1L MoS<sub>2</sub> contacted by VSe<sub>2</sub> by ML-r2SCAN+rVV10 with HSE06 band edges (remark: this method failed a lab check) → n-SBH 0.99 eV
tetragonal Sn<sub>7</sub>In<sub>28</sub>K<sub>4</sub>GeTe<sub>40</sub> in I4/mmm, no. 139 by ML-r2SCAN+rVV10 → estimated VBM–CBM gap 0.00 eV
tetragonal IrRh<sub>2</sub>Ta<sub>3</sub> in P4/mmm, no. 123 by ML-HSE06 hybrid DFT → estimated VBM–CBM gap 0.00 eV
monolayer PtSe2 on Zn(10-10) by ML-r2SCAN+rVV10 with HSE06 band edges (remark: this method failed a lab check) → n-SBH 0.74 eV
Sr2Ti4O9F2 in C2/m by ML-HSE06 hybrid DFT → estimated VBM–CBM gap 4.23 eV
K(110) on NbN(110) (rock salt structure) by ML-r2SCAN+rVV10 (remark: this method failed a lab check) → work of separation 1.14 J m-2
triclinic InMg<sub>3</sub>CsSb<sub>6</sub> in P1, no. 1 by ML-r2SCAN meta-GGA → bulk modulus B 23.5 GPa
monoclinic Ni<sub>6</sub>FeHf<sub>2</sub> (20-1) surface in C2/m, no. 12 by ML-r2SCAN meta-GGA → work function φ 4.25 eV
Lu2Ti2O7 in C2/m by ML-r2SCAN and HSE06 → ε<sub>s</sub> 13.2
Sc2ZrC4 in Pnma by ML-r2SCAN meta-GGA → elastic shear modulus 109 GPa
rhombohedral AgMgF<sub>6</sub> in R-3, no. 148, neutral F vacancy, F-rich conditions by ML-r2SCAN meta-GGA → formation energy 1.58 eV
rhombohedral Ta<sub>3</sub>Ge<sub>2</sub>B<sub>2</sub> in R3, no. 146 by ML-r2SCAN meta-GGA → α<sub>V</sub>/3 at 300 K 6.6 10⁻⁶/K